* two-layer NbCoSe4 slab: ML-r2SCAN+rVV10 (remark: this method failed a lab check) work of separation 0.357 J/m²
* bilayer FeCl2: ML-r2SCAN+rVV10 (remark: this method failed a lab check) work of separation 0.207 J/m²
* BL TiCl3 (SG #151): ML-r2SCAN+rVV10 (remark: this method failed a lab check) work of separation 0.187 J/m²
* two-layer MnCl2 slab: ML-r2SCAN+rVV10 (remark: this method failed a lab check) work of separation 0.188 J/m²
* bilayer MgAsSe3: ML-r2SCAN+rVV10 (remark: this method failed a lab check) work of separation 0.242 J/m²
* two-layer RbSiSeO3F3 slab: ML-r2SCAN+rVV10 (remark: this method failed a lab check) work of separation 0.250 J/m²
* two-layer AgBiP2Se6 slab: ML-r2SCAN+rVV10 (remark: this method failed a lab check) work of separation 0.262 J/m²
* two-layer CuTeBr slab: ML-r2SCAN+rVV10 (remark: this method failed a lab check) work of separation 0.318 J/m²
* two-layer Hg2Ga2Se5 slab: ML-r2SCAN+rVV10 (remark: this method failed a lab check) work of separation 0.306 J/m²
* two-layer W2MgCl10 slab: ML-r2SCAN+rVV10 (remark: this method failed a lab check) work of separation 0.215 J/m²
* two-layer TiSeTe slab: ML-r2SCAN+rVV10 (remark: this method failed a lab check) work of separation 0.338 J/m²
* two-layer InSI slab: ML-r2SCAN+rVV10 (remark: this method failed a lab check) work of separation 0.208 J/m²
* two-layer BiGeTe3 slab: ML-r2SCAN+rVV10 (remark: this method failed a lab check) work of separation 0.291 J/m²
* two-layer HfZrS6 slab: ML-r2SCAN+rVV10 (remark: this method failed a lab check) work of separation 0.325 J/m²
* two-layer TaCo2Te2 slab: ML-r2SCAN+rVV10 (remark: this method failed a lab check) work of separation 0.378 J/m²
* two-layer Sr2CoO2I2 slab: ML-r2SCAN+rVV10 (remark: this method failed a lab check) work of separation 0.281 J/m²
* two-layer TiVS4 slab: ML-r2SCAN+rVV10 (remark: this method failed a lab check) work of separation 0.344 J/m²
* two-layer Mn2AgS4 slab: ML-r2SCAN+rVV10 (remark: this method failed a lab check) work of separation 0.445 J/m²
* bilayer Zr2ITe6: ML-r2SCAN+rVV10 (remark: this method failed a lab check) work of separation 0.323 J/m²
* two-layer ZnGa2S4 slab: ML-r2SCAN+rVV10 (remark: this method failed a lab check) work of separation 0.383 J/m²
* two-layer PtCuP2Se6 slab: ML-r2SCAN+rVV10 (remark: this method failed a lab check) work of separation 0.299 J/m²
* two-layer TaSe2 slab: ML-r2SCAN+rVV10 (remark: this method failed a lab check) work of separation 0.359 J/m²
* two-layer Re3Se4Cl slab: ML-r2SCAN+rVV10 (remark: this method failed a lab check) work of separation 0.339 J/m²
* two-layer ZrTe5 slab: ML-r2SCAN+rVV10 (remark: this method failed a lab check) work of separation 0.270 J/m²
* two-layer TaFeTe3 slab: ML-r2SCAN+rVV10 (remark: this method failed a lab check) work of separation 0.334 J/m²
* two-layer La2SI2 slab: ML-r2SCAN+rVV10 (remark: this method failed a lab check) work of separation 0.207 J/m²
* two-layer NiSeO3 slab: ML-r2SCAN+rVV10 (remark: this method failed a lab check) work of separation 0.344 J/m²
* bilayer FeBi2Te4: ML-r2SCAN+rVV10 (remark: this method failed a lab check) work of separation 0.311 J/m²
* two-layer GeP2S6 slab: ML-r2SCAN+rVV10 (remark: this method failed a lab check) work of separation 0.259 J/m²
* two-layer Ti2PSe2 slab: ML-r2SCAN+rVV10 (remark: this method failed a lab check) work of separation 0.374 J/m²
* two-layer MoCu2S4 slab: ML-r2SCAN+rVV10 (remark: this method failed a lab check) work of separation 0.282 J/m²
* two-layer BiS2Se slab: ML-r2SCAN+rVV10 (remark: this method failed a lab check) work of separation 0.322 J/m²